Estimates, from a fitted model

For each compound: ML-estimated formation enthalpy [eV/atom]; ML-estimated Debye temperature [K]; ML-estimated thermal conductivity k [W/(cm K)]; ML-estimated volume per atom [Å³]; ML-estimated α_L [10⁻⁶/K]
Cu3Ru: 0.15, 340, 0.336, 12.30, 12.7
Rb2CrS5Ag2: -0.74, 180, 0.0059, 25.5, 23.4
cubic NSi (space group Fm3̄m, #225): -0.84, 830, 0.74, 9.60, 7.9
SmO2: -3.27, 420, 0.0498, 13.38, 11.2
B₃ClO₈: -1.49, 400, 0.056, 11.80, 30.8
H₂CrO₄: -1.32, 300, 0.0271, 11.40, 28.7
WLi₃N₃: -0.76, 420, 0.0469, 11.48, 17.7
YGe3: -0.53, 330, 0.198, 19.80, 15.2